Surrogate-model predictions

Q: What does estimated r2SCAN+rVV10 give for Mg (0001) (P6₃/mmc) covered by Ni₃S₂ (01-12) (R32)?
A: The ideal work of separation is 2.08 J/m².

Q: What does estimated r2SCAN+rVV10 give for Fm-3m NdSe(100) on Pnma ThS2(100) (remark: this method failed a lab check: work of separation)?
A: The ideal work of separation is 1.21 J/m².

Task: estimate the estimated r2SCAN+rVV10 result for RuGa₂ (010) (Fddd) covered by NiMnSb (111) (F-43m) (remark: this method failed a lab check: work of separation).
Answer: ideal work of separation 3.1 J/m²

Q: What does estimated r2SCAN+rVV10 give for Sn (100) (I4₁/amd) covered by VRh₃ (100) (Pm-3m)?
A: The ideal work of separation is 3.44 J/m².

Q: What does estimated r2SCAN+rVV10 give for P63/mmc Ti3Al(0001) on Fd-3m C(111) (remark: this method failed a lab check: work of separation)?
A: The ideal work of separation is 6.09 J/m².

Task: estimate the estimated r2SCAN+rVV10 result for Ti₃Ge (101) (I-4) covered by TiAl (101) (P4/mmm).
Answer: ideal work of separation 3.48 J/m²

Task: estimate the estimated r2SCAN+rVV10 result for Al (110) (Fm-3m) covered by ScRh₃ (100) (Pm-3m).
Answer: ideal work of separation 5.44 J/m²

Q: What does estimated r2SCAN+rVV10 give for SnSe (010) (Cmcm) covered by Ga₂O₃ (10-11) (R-3c)?
A: The ideal work of separation is 0.59 J/m².

Task: estimate the estimated r2SCAN+rVV10 result for YB₁₂ (110) (Fm-3m) covered by PtGe₂ (110) (Pnnm).
Answer: ideal work of separation 2.35 J/m²

Task: estimate the estimated r2SCAN+rVV10 result for W (110) in contact with Li₂O (111) (remark: this method failed a lab check: a work of adhesion's change between two substrates).
Answer: ideal work of separation 0.5 J/m²

Task: estimate the estimated r2SCAN+rVV10 result for NiSb (10-10) (P6₃/mmc) covered by TiO (001) (C2/m).
Answer: ideal work of separation 1.81 J/m²

Task: estimate the estimated r2SCAN+rVV10 result for RuO₂ (110) (P4₂/mnm) covered by CoSn₂ (100) (I4/mcm).
Answer: ideal work of separation 1.65 J/m²

Q: What does estimated r2SCAN+rVV10 give for LaNi₂ (111) (Fd-3m) covered by Mo₂GaC (0001) (P6₃/mmc)?
A: The ideal work of separation is 3.11 J/m².

Q: What does estimated r2SCAN+rVV10 give for SrIn₂O₄ (001) (Pnma) covered by SrSi₆N₈ (100) (Imm2)?
A: The ideal work of separation is 2.02 J/m².

Task: estimate the estimated r2SCAN+rVV10 result for C (110) (Fd-3m) covered by ZrSi₂ (021) (Cmcm) (remark: this method failed a lab check: work of separation).
Answer: ideal work of separation 3.85 J/m²

Q: What does estimated r2SCAN+rVV10 give for K₂SO₄ (001) (Pnma) covered by MgS (100) (Fm-3m)?
A: The ideal work of separation is 0.38 J/m².